# Estimates from a network trained on simulations for possibly hypothetical materials (not first-principles results)

P-3m1 ZrSe2(0001) on F-43m ZnSe(110) | ML-r2SCAN+rVV10 with HSE06 band edges | VBO (ZrSe2 relative to ZnSe) 0.18 eV
Lu2O3(100) on top of SrO2(001) | ML-r2SCAN+rVV10 with HSE06 band edges | VBO (Lu2O3 relative to SrO2) -0.31 eV
Fm-3m Na2O(111) on P42/mnm TiO2(110), fit 3 | ML-r2SCAN+rVV10 with HSE06 band edges | VBO (Na2O relative to TiO2) 2.07 eV
BeO(11-20) on top of ZrGeTe4(010) | ML-r2SCAN+rVV10 with HSE06 band edges | VBO (BeO relative to ZrGeTe4) -3.75 eV
LaOBr(001) on top of BaGeO3(001) | ML-r2SCAN+rVV10 with HSE06 band edges | VBO (LaOBr relative to BaGeO3) -0.88 eV
PrOBr(001) on top of tetragonal BaTiO3(100) | ML-r2SCAN+rVV10 with HSE06 band edges (remark: 4f levels left out) | VBO (PrOBr relative to BaTiO3) -1.24 eV
CrBr3(0001) on top of GaP(111)A, fit 3 | ML-r2SCAN+rVV10 with HSE06 band edges | VBO (CrBr3 relative to GaP) -2.10 eV
MgF2(110) on top of Sr3V2O8(0001) | ML-r2SCAN+rVV10 with HSE06 band edges | VBO (MgF2 relative to Sr3V2O8) -4.49 eV
monoclinic HfZrO4(001) [ferroelectric hafnia (100)] on top of CdCl2(0001) | ML-r2SCAN+rVV10 with HSE06 band edges | VBO (HfZrO4 relative to CdCl2) 0.30 eV
Ba3P4(010) on top of MgGeN2(010) | ML-r2SCAN+rVV10 with HSE06 band edges | VBO (Ba3P4 relative to MgGeN2) 1.96 eV
Mg2Sn(110) on top of SiO2(001) [P41212] | ML-r2SCAN+rVV10 with HSE06 band edges | VBO (Mg2Sn relative to SiO2) 5.34 eV
P-3m1 MgBr2(0001) on Cc Cu2GeS3(010) | ML-r2SCAN+rVV10 with HSE06 band edges | VBO (MgBr2 relative to Cu2GeS3) -2.16 eV
Cs2HgO2(001) on top of Bi2Te3(0001) | ML-r2SCAN+rVV10 with HSE06 band edges | VBO (Cs2HgO2 relative to Bi2Te3) 0.45 eV
I-42m Cu2CdSnS4(103) on Fm-3m ZrO2(111) | ML-r2SCAN+rVV10 with HSE06 band edges | VBO (Cu2CdSnS4 relative to ZrO2) 2.69 eV
Ge2Sb2Te5(0001) on top of AlInP2(100) [zincblende (110)] | ML-r2SCAN+rVV10 with HSE06 band edges | VBO (Ge2Sb2Te5 relative to AlInP2) 0.65 eV
NaBr(110) on top of YOF(0001) | ML-r2SCAN+rVV10 with HSE06 band edges | VBO (NaBr relative to YOF) 0.71 eV
K2Se(111) on top of TaON(100) | ML-r2SCAN+rVV10 with HSE06 band edges | VBO (K2Se relative to TaON) 2.16 eV
C2/c Lu2SiO5(11-1) on Fm-3m RbH(100) | ML-r2SCAN+rVV10 with HSE06 band edges | VBO (Lu2SiO5 relative to RbH) -1.70 eV
LiTaO3(11-20) on top of Cu3NbS4(110) | ML-r2SCAN+rVV10 with HSE06 band edges | VBO (LiTaO3 relative to Cu3NbS4) -2.81 eV
ZnIn2Se4(001) on top of GaAs(100), fit 2 | ML-r2SCAN+rVV10 with HSE06 band edges | VBO (ZnIn2Se4 relative to GaAs) -1.06 eV
cubic GaN(100) on top of PbZrO3(011) | ML-r2SCAN+rVV10 with HSE06 band edges | VBO (GaN relative to PbZrO3) -0.06 eV
GaS(0001) on top of Sb2Te3(0001) | ML-r2SCAN+rVV10 with HSE06 band edges | VBO (GaS relative to Sb2Te3) -1.31 eV
Zn2PN3(100) on top of GeSe(001) | ML-r2SCAN+rVV10 with HSE06 band edges | VBO (Zn2PN3 relative to GeSe) -1.20 eV
CaO(100) on top of Ba2PdF6(100) | ML-r2SCAN+rVV10 with HSE06 band edges | VBO (CaO relative to Ba2PdF6) 1.53 eV
BaZrN2(001) on top of BaSiF6(10-10) | ML-r2SCAN+rVV10 with HSE06 band edges | VBO (BaZrN2 relative to BaSiF6) 6.86 eV
P21/c HfO2(11-1) on I-42d CuGaSe2(101) | ML-r2SCAN+rVV10 with HSE06 band edges | VBO (HfO2 relative to CuGaSe2) -2.95 eV
P4/nmm SnO(001) on P-43m Cu3NbSe4(110) | ML-r2SCAN+rVV10 with HSE06 band edges | VBO (SnO relative to Cu3NbSe4) 0.56 eV
Fm-3m BaS(100) on P213 RhSi(100) | ML-r2SCAN+rVV10 with HSE06 band edges | VBO (BaS relative to RhSi) -1.44 eV
hexagonal CdS(10-10) on top of Si(110) | ML-r2SCAN+rVV10 with HSE06 band edges | VBO (CdS relative to Si) -1.37 eV
monoclinic HfZrO4(001) [ferroelectric hafnia (100)] on top of Ca2SnO4(101) | ML-r2SCAN+rVV10 with HSE06 band edges | VBO (HfZrO4 relative to Ca2SnO4) -0.42 eV
AgLaOS(001) on top of SnS2(0001) | ML-r2SCAN+rVV10 with HSE06 band edges | VBO (AgLaOS relative to SnS2) 1.70 eV
Ibam SiS2(110) on Fm-3m MgS(100) | ML-r2SCAN+rVV10 with HSE06 band edges | VBO (SiS2 relative to MgS) -1.34 eV